Values estimated by a neural network

ML-r2SCAN gives Cu with Be in solid solution (900 K) a grain boundary segregation free energy of -0.39 eV.
ML-r2SCAN predicts that VP2Se6 in P2_12_12 (temperature: 300) has a lattice contribution to the thermal conductivity at 300 K (directional average, single isotope per element, r2SCAN + BTE) of 1.91 W/m·K.
an ML model of the study of adsorption in HSE06 (starting from r²SCAN's structures) predicts that a (001) slab of ZrZn2Al in P4/mmm has a HSE06 adsorption energy of CO of -1.99 eV.
ML-r2SCAN gives GeTe (germanium telluride) in Cmc2_1 a r2SCAN electronic dielectric constant of 20.1.
ML-r2SCAN gives a Zr2Ga/GaAs (001) Schottky junction an interface energy of -0.16 J m⁻².
ML-r²SCAN+rVV10 predicts that a (31-1) slab of Tb5Te7 in C2/m has a surface energy γ of 0.56 J m⁻².
ML-r2SCAN predicts that Y3AuIn3Ge2 in Pmmm has a shear modulus G of 29.6 GPa.
ML-r²SCAN+rVV10 predicts that In (101) in contact with B-ended AlB2 (10−14) (remark: this method failed a lab check) has a work of interfacial separation per unit area of 1.42 J m⁻².
ML-r²SCAN+U predicts that Fe2Br3 in Pnnm has an E_form of -0.67 eV/atom.
ML-r2SCAN predicts that Mg6AgAs3 in P2_1/m has a ħω_p of 1.96 eV.
ML-r2SCAN gives ZnTiWO6 in P4_2nm a high-frequency relative permittivity of 5.89.
ML-r²SCAN+rVV10 gives the tetragonal WSi2 (101)/orthorhombic Cr3C2 (001) interface (remark: this method failed a lab check) an interface separation energy of 4.13 J m⁻².
ML-r²SCAN with HSE06's shift gives amorphous Ge54Se18Te21S7 (remark: a learned potential made the glass; this method failed a lab check) an estimated optical band gap Eg from the Tauc plot of 0.49 eV.
ML-r²SCAN+rVV10 with HSE06 band edges predicts that a native calcium interstitial (Ca_i) in Na3Ca3As2P in P-3m1 (remark: further charges may be stable) has a (+/0) thermodynamic transition level above the valence band edge of 1.94 eV.
ML-r2SCAN gives CePd2Zn9 in Fddd a ħω_p of 3.24 eV.
ML-r2SCAN gives HfSiO4 with a crystalline Ti3Ta overlayer, with 7 interfacial O atoms per nm² (remark: a learned potential made the glass) a work per unit area to separate the interface without relaxation of 1.94 J m⁻².
ML-r²SCAN on a learned potential's paths gives zirconium diffusion via vacancies in Hf4ZrC5 in I4/m (path: the easiest) a migration barrier of 4.46 eV.
ML-r2SCAN gives a dilute Mo dopant in face-centered cubic platinum a heat of solution ΔH_sol from the pure element of -1.81 eV.
ML-r²SCAN with HSE06 band edges predicts that a ScNiSi/Ge (111) Schottky junction (remark: this method failed a lab check) has a Schottky barrier to the conduction band of 0.40 eV.
ML-HSE06 gives Fr4KRb2BiO6 in R-3m a high-frequency relative permittivity of 3.47.
ML-r²SCAN with HSE06 band edges predicts that lead substituting for bismuth (PbBi) in Rb2Bi2(SeO3)3F2 in Cm (remark: further charges may be stable) has a (0/−) thermodynamic transition level above the valence band edge of 1.08 eV.
ML-r²SCANh gives Mg3Zn4ReN7 in P6_322 a static k value of 17.8.
ML-HSE06 predicts that chromium substituting for arsenic (CrAs) in Ba3(BO3)As in P6_3/mmc (remark: further charges may be stable) has a (0/−) thermodynamic transition level above the valence band edge of 1.56 eV.
ML-r²SCAN+rVV10 predicts that LaAgSe2 in P-42_1m (remark: without LO-TO splitting) has a highest Γ-point phonon frequency of 185 cm-1.
ML-r2SCAN gives Y2RhZn16 in P-3m1 a resistivity ρ at 300 K of 29.0 uOhm cm.
ML-r2SCAN gives amorphous Hf73Ni27 oxide (remark: a learned potential made the glass) a static relative permittivity εr of 18.6.
ML-HSE06 gives Li2FeSiS4 in Pmn21 a high-frequency relative permittivity of 4.36.
ML-HSE06 gives Ag2At4O3 in P-1 a static k value of 16.7.
ML-r²SCAN with HSE06 band edges gives a HfMo2/Ge (110) Schottky junction (remark: this method failed a lab check) a Schottky barrier to the conduction band of 0.49 eV.
ML-r2SCAN gives AlNbO3 in P2/c a bulk modulus of 195 GPa.
ML-r2SCAN predicts that Ba3Ru2O9 in Cmcm has an estimated bandgap of 0.11 eV.
ML-HSE06 predicts that the (100) surface of Ra3Ta2C2O12 in Pbam (from the bulk band edges) has a VBM depth below vacuum of 6.40 eV.